Crystal & Space group & Theory & Electron band mass [m0] \\
\hline
Sr(CO$_3$)$_2$·2H$_2$O & P2$_1$/c, monoclinic & ML-r2SCAN+U+rVV10 & 5 \\
SnAlSe$_3$ & P1, triclinic & ML-r2SCAN+rVV10 & 0.7 \\
Mg$_3$ScAg$_3$As$_4$O$_{15}$ & I$\bar{4}$, tetragonal & ML-DFT-r2SCAN & 0.4 \\
ordered K$_{0.2}$Na$_{0.8}$Br & C2/m, monoclinic & ML-r2SCAN+rVV10 & 0.3 \\
Zn$_{20}$H$_{30}$As$_2$O$_6$P$_2$ & P$\bar{1}$, triclinic & ML-r2SCAN+rVV10 & 0.7 \\
C$_{11}$H$_7$TaO$_6$ & P$\bar{1}$, triclinic & ML-r2SCAN+rVV10 & 6 \\
Bi3CBr5 & P-1 & ML-r2SCAN+rVV10 & 0.7 \\
Cs4AgAuSb2 & C2/m & ML-r2SCAN+rVV10 & 0.4 \\
TmMg$_{14}$Fe$_2$AgO$_{19}$ & P4/mmm, tetragonal & ML-r2SCAN+U & 11 \\
La2O3 & P-3m1 & ML-DFT-r2SCAN & 1.2 \\
Ga$_8$O$_5$(BO$_4$)(BO$_3$)$_3$ & C2/m, monoclinic & ML-DFT-r2SCAN & 0.4 \\
C$_6$H$_4$Hg$_2$N$_4$ & P2$_1$/c, monoclinic & ML-r2SCAN+rVV10 & 1.2 \\
RbYScCl$_6$ & P312, trigonal & ML-r2SCAN+U+rVV10 & 11 \\
K$_2$La$_2$IrO$_7$ & R$\bar{3}$c, rhombohedral & ML-DFT-r2SCAN & 7 \\
InGa$_{12}$Al$_3$N$_{16}$ & I$\bar{4}$3m, cubic & ML-DFT-r2SCAN & 0.22 \\
BaBiO$_2$Br & Cmcm, orthorhombic & ML-DFT-r2SCAN & 0.8 \\
As$_4$P$_6$H$_9$S & C2, monoclinic & ML-r2SCAN+rVV10 & 1.0 \\
Na$_3$CuHgMoF$_{12}$ & P2$_1$/c, monoclinic & ML-r2SCAN+U & 8 \\
Ba$_{10}$Mg$_2$Zn$_3$Br$_{10}$O$_{10}$ & P$\bar{1}$, triclinic & ML-r2SCAN+rVV10 & 0.5 \\
Mg$_3$ScCoO$_6$ & P$\bar{1}$, triclinic & ML-r2SCAN+U & 5 \\
Sr$_5$(BO$_3$)$_3$Br & C222$_1$, orthorhombic & ML-r2SCAN, without spin-orbit coupling, over all directions & 0.5 \\
KFe$_2$(HSbO$_4$)(SbO$_4$) & P$\bar{1}$, triclinic & ML-r2SCAN+U & 6 \\
RbNaZrSe3 & P21/m & ML-r2SCAN+rVV10 & 1.0 \\
Na$_3$Ca$_6$BiSb$_2$Cl$_{24}$ & Pm, monoclinic & ML-r2SCAN+rVV10 & 3 \\